Neural-network predictions for materials that may not exist (not simulated directly)

We ran ML-r²SCAN on Sr7ScGaAu7 (space group No. 63) and found that its average phonon frequency is 87 cm⁻¹.
When LaRhBiO6 (space group No. 149) is calculated with ML-r²SCAN, the average phonon frequency is 316 cm⁻¹.
We ran ML-r²SCAN on Y3Fe2Ga (space group Fd-3m) and found that its average phonon frequency is 132 cm⁻¹.
We ran ML-r²SCAN on Ga3VSe2S2 (space group No. 35) and found that its average phonon frequency is 195 cm⁻¹.
When AlIrBr6 (space group No. 163) is calculated with ML-r²SCAN+U+rVV10, the average phonon frequency is 153 cm⁻¹.
When K6MnSe4 (space group No. 186) is calculated with ML-r²SCAN+rVV10, the average phonon frequency is 115 cm⁻¹.
When Cs2SnSe3 (space group C2/m) is calculated with ML-r²SCAN+rVV10, the average phonon frequency is 100 cm⁻¹.
We ran ML-r²SCAN on fluorite CaF2 and found that its average phonon frequency is 260 cm⁻¹.
When YFeO3 (space group No. 12) is calculated with ML-r²SCAN+U, the average phonon frequency is 340 cm⁻¹.
We ran ML-r²SCAN on BaRu2O6 (space group No. 193) and found that its average phonon frequency is 355 cm⁻¹.
We ran ML-r²SCAN+rVV10 on As2SbSe3 (space group No. 11) and found that its average phonon frequency is 128 cm⁻¹.
We ran ML-r²SCAN+rVV10 on GaO (space group No. 12) and found that its average phonon frequency is 340 cm⁻¹.